At the ML-HSE06 + SOC level, the ZnSe1−xTex (x = 0.3125)/AlAs1−xPx (x = 0.75) interface, (110) orientation, at the in-plane lattice constant of ZnSe (remark: this method failed a lab check) shows a conduction-band edge of the second layer above that of the first layer of -0.24 eV.
At the ML-DFT-r2SCAN level, tetragonal Ru4Ga3Sn (P4/mmm, No. 123) shows an unscreened plasma frequency of 6.42 eV.
According to ML-r²SCAN+rVV10 with HSE06 band edges, a Li-for-Hg substitution in tetragonal ordered Hg0.5Cd0.5Te (P-4m2, No. 115) (remark: further charges may be stable) has a transition level ε(0/-1) measured from the VBM of 0.02 eV.
According to ML-DFT-r2SCAN, triclinic Li2BiTe3 (P-1, No. 2) has a G of 8.6 GPa.
According to ML-DFT-r2SCAN, a (010)-oriented surface of monoclinic Na2CuGeO4 (Pc, No. 7) has an ionization potential (IP) of 4.57 eV.
According to ML-DFT-r2SCAN, tetragonal LiY2TlO (P4/mmm, No. 123) has an unscreened plasma frequency of 1.32 eV.
At the ML-DFT-PBEsol level, the (103) surface of CaIr2Sn2 (I4/mmm) shows a WF of 4.24 eV.
At the ML-r²SCAN+rVV10 level, a stack of two MnSb2F12 monolayers (remark: this method failed a lab check) shows a reversible work of separation per unit interface area of 0.279 J/m².
At the ML-r²SCAN+rVV10 with HSE06 band edges level, cubic ScPt3(110)/cubic CsHgF3(100) (remark: this method failed a lab check) shows an n-type SBH of -0.14 eV.
At the ML-DFT-r2SCAN level, MgGa2Ge2 (P-3m1) shows a bulk modulus B of 62 GPa.
At the ML-DFT-r2SCAN level, a (0001)-oriented surface of rhombohedral Ba2ZrMg9 (R-3m, No. 166) shows a specific surface energy of 0.58 J/m².
According to ML-DFT-HSE06, orthorhombic BaMn3S4 (Pma2, No. 28) has an estimated electronic band gap of 2.98 eV.
At the ML-DFT-r2SCAN level, a (100)-oriented surface of orthorhombic TiCu3Si3 (Pmn21, No. 31) shows a specific surface energy of 1.42 J/m².
According to ML-DFT-r2SCAN, a (001)-oriented surface of monoclinic Ca3Nb2O8 (C2/m, No. 12) (from the bulk band edges) has an ionization potential (IP) of 5.53 eV.
At the ML-DFT-r2SCAN level, a (100)-oriented surface of tetragonal Ca2Y3Ga12Pd5 (I4/mmm, No. 139) shows a WF of 3.97 eV.
At the ML-DFT-r2SCAN level, hexagonal CsGe3TaO9 (P-6c2, No. 188) shows a low-frequency dielectric constant of 9.3.
At the ML-r²SCAN+rVV10 level, the wolframite-structured InTaO4(010)/Cd(0001) interface (remark: this method failed a lab check) shows an interfacial cleavage energy of 0.77 J/m².
According to ML-DFT-HSE06, LiZnSb (P63mc) has a heat of formation of -0.45 eV per atom.
According to an ML model of a dielectric-dependent hybrid + SOC, the K0.5Ag0.5Ta0.5Nb0.5O3/PbGeO3 interface, (001) orientation, at the in-plane lattice constant of Ba0.5Pb0.5TiO3 (remark: this method failed a lab check) has a valence-band edge of the first layer above that of the second layer of -0.54 eV.
At the ML-r²SCAN+rVV10 level, a-ZnWSnSiOx (Zn:W:Sn:Si = 45:25:15:15) (remark: a learned potential made the glass) shows a formation energy of -2.06 eV per atom.
According to ML-r²SCAN+rVV10, a monoclinic TaON(100)/rhombohedral GeSb2Te4(0001) stack (remark: this method failed a lab check) has a work of separation (WoS) of 0.31 J/m².
At the ML model of a dielectric-dependent hybrid + SOC level, the KNbxSb1−xO3 (x = 0.5)/La0.5Y0.5Sc0.75In0.25O3 interface, (001) orientation, at the in-plane lattice constant of AgNbO3 (remark: this method failed a lab check) shows a conduction-band edge of the second layer above that of the first layer of 2.22 eV.
According to ML-r²SCAN+D4, the (2-1-13) surface of MgCdSeS (P312) has an ionization potential (IP) of 6.15 eV.
According to ML-DFT-HSE06, interstitial O in GaTiSbO6 (P-421m) (remark: further charges may be stable) has a transition level ε(+1/0) measured from the VBM of 0.95 eV.